Q: What does ML-r2SCAN meta-GGA give for CuAg3 [#62]?
A: The lattice vibrational free energy at 200 K is -12.9 meV atom⁻¹.

Q: What does ML-r2SCAN+rVV10 give for InHg2AgS4 [#121]?
A: The lattice vibrational free energy at 200 K is -8.1 meV atom⁻¹.